Estimates, from a fitted model

Table. ML-estimated bulk modulus B [GPa].
Ce1.91Bi0.09Ir2S7: 93
CaIF: 24.4
GaCr2Si: 132
Ba0.92Ni4Sb2.42Sn9.58: 84
NdFeAsO0.8F0.2: 97
Ba2EuAs2: 34.8
CeSbO: 75
Rh2Fe: 215